{"compound": "Zn8Ga2Sn", "space_group": "C2/m", "method": "ML-r2SCAN", "ħω_p [eV]": 7.52}
{"compound": "ordered In0.75Al0.25Se", "space_group": "R3m", "method": "ML-r2SCAN", "high-frequency dielectric constant ε_∞ (r2SCAN)": 7.02}
{"compound": "Au4Tl2Ba", "space_group": "P-1", "method": "ML-r2SCAN", "elastic shear modulus [GPa]": 12.4}
{"compound": "Ba3GeO5", "space_group": "I4/mcm", "method": "ML-r²SCAN0", "remark": "without LO-TO splitting", "highest optical phonon frequency at Γ [1/cm]": 788}
{"compound": "YNZn", "space_group": "Cmcm", "system": "diffusion of interstitial N, path: the easiest", "method": "ML-r²SCAN on a learned potential's paths", "migration barrier E_m [eV]": 1.14}
{"compound": "Pt3Hf on amorphous SiO2", "method": "ML-r2SCAN", "remark": "a learned potential made the glass", "work of separation W_sep without relaxation [J/m^2]": 0.71}
{"compound": "C14H14N4", "space_group": "P-1", "method": "ML-r²SCAN+rVV10", "CBM effective mass [m_0]": 4.4}
{"compound": "Mg2ZrVIn3S10(301) slab", "space_group": "I-4", "system": "from the bulk band edges", "method": "ML-HSE06", "ionization potential (IP) [eV]": 6.55}
{"compound": "Ca3NbO5", "space_group": "P1", "method": "ML-PBEsol", "bulk modulus K [GPa]": 117}
{"compound": "Li2GaAlSe4", "space_group": "I-4", "method": "ML-HSE06", "ε_∞": 4.87}
{"compound": "ordered Cd1.5Zn3.5Cl8(001) slab", "space_group": "Pm", "system": "from the bulk band edges", "method": "ML-HSE06", "ionization potential (IP) [eV]": 6.68}
{"compound": "PtPd6Sb(102) slab", "space_group": "P4/nmm", "method": "ML-r2SCAN", "electron work function [eV]": 4.88}